formula & method & remark & metal gate effective work function [eV] \\
\hline
Sb3Hf on amorphous ZrO2 & ML-r²SCAN & a learned potential made the glass; this method failed a lab check & 4.16 \\
Sr3Au on amorphous HfO2 & ML-r²SCAN & a learned potential made the glass; this method failed a lab check & 3.24 \\
crystalline V3WN4 on amorphous HfO2 & ML-r²SCAN & a learned potential made the glass; this method failed a lab check & 3.94 \\
crystalline ScNbC2 on amorphous SiO2 & ML-r²SCAN & a learned potential made the glass; this method failed a lab check & 3.96 \\
largely disordered Cu$_3$Zr/a-HfO$_2$ interface & ML-r²SCAN & a learned potential made the glass; this method failed a lab check & 3.72 \\
W$_3$Tl/a-ZrO$_2$ interface & ML-r²SCAN & a learned potential made the glass; this method failed a lab check & 4.16 \\
largely disordered Sr on amorphous HfSiO4 with 2 O/nm² between them & ML-r²SCAN & a learned potential made the glass; this method failed a lab check & 3.63 \\
crystalline MoBaN$_2$/a-HfO$_2$ interface & ML-r²SCAN & a learned potential made the glass; this method failed a lab check & 3.48 \\
TiZn/a-HfO$_2$ interface & ML-r²SCAN & a learned potential made the glass; this method failed a lab check & 3.69 \\
BaCo/a-HfSiO$_4$ interface, with 4.5 O/nm² at the interface & ML-r²SCAN & a learned potential made the glass; this method failed a lab check & 3.58 \\
Co$_3$Mo/a-SiO$_2$ interface & ML-r²SCAN & a learned potential made the glass; this method failed a lab check & 4.23 \\
largely disordered InTa/a-Al$_2$O$_3$ interface, with 2 O/nm² at the interface & ML-r²SCAN & a learned potential made the glass; this method failed a lab check & 4.13 \\
crystalline NbAlN$_2$/a-ZrO$_2$ interface & ML-r²SCAN & a learned potential made the glass; this method failed a lab check & 3.84 \\
Al3Ga on amorphous Al2O3 & ML-r²SCAN & a learned potential made the glass; this method failed a lab check & 3.70 \\
crystalline V$_3$TaN$_4$/a-Al$_2$O$_3$ interface & ML-r²SCAN & a learned potential made the glass; this method failed a lab check & 3.53 \\
Ti3Nb on amorphous SiO2 & ML-r²SCAN & a learned potential made the glass; this method failed a lab check & 3.83 \\
crystalline Zr3IrN4 on amorphous Al2O3 & ML-r²SCAN & a learned potential made the glass; this method failed a lab check & 4.17 \\
crystalline PtCd/a-HfO$_2$ interface & ML-r²SCAN & a learned potential made the glass; this method failed a lab check & 4.62 \\
Ba$_3$Ti/a-ZrO$_2$ interface & ML-r²SCAN & a learned potential made the glass; this method failed a lab check & 3.55 \\
largely disordered Ti$_3$Tl/a-ZrO$_2$ interface & ML-r²SCAN & a learned potential made the glass; this method failed a lab check & 3.68 \\
crystalline NiCr/a-Al$_2$O$_3$ interface, with 2 O/nm² at the interface & ML-r²SCAN & a learned potential made the glass; this method failed a lab check & 4.60 \\
crystalline HfZrC$_2$/a-HfSiO$_4$ interface & ML-r²SCAN & a learned potential made the glass; this method failed a lab check & 4.73 \\
Pb$_3$Ca/a-HfO$_2$ interface, with 4.5 O/nm² at the interface & ML-r²SCAN & a learned potential made the glass; this method failed a lab check & 4.22 \\
crystalline HfNbC$_2$/a-HfO$_2$ interface, with 7 O/nm² at the interface & ML-r²SCAN & a learned potential made the glass; this method failed a lab check & 3.77 \\
NiRe on amorphous HfSiO4 & ML-r²SCAN & a learned potential made the glass; this method failed a lab check & 4.50 \\
crystalline PtC on amorphous HfO2 & ML-r²SCAN & a learned potential made the glass; this method failed a lab check & 4.67 \\
Te on amorphous Al2O3 & ML-r²SCAN & a learned potential made the glass; this method failed a lab check & 4.43 \\
Al3Os on amorphous ZrO2 & ML-r²SCAN & a learned potential made the glass; this method failed a lab check & 3.66 \\
crystalline CuRh/a-ZrO$_2$ interface & ML-r²SCAN & a learned potential made the glass; this method failed a lab check & 4.70 \\
Zr3Au on amorphous SiO2 & ML-r²SCAN & a learned potential made the glass; this method failed a lab check & 3.78 \\
crystalline AgMo on amorphous ZrO2 & ML-r²SCAN & a learned potential made the glass; this method failed a lab check & 3.88 \\
crystalline Hf$_3$AlC$_4$/a-HfO$_2$ interface, with 4.5 O/nm² at the interface & ML-r²SCAN & a learned potential made the glass; this method failed a lab check & 3.55 \\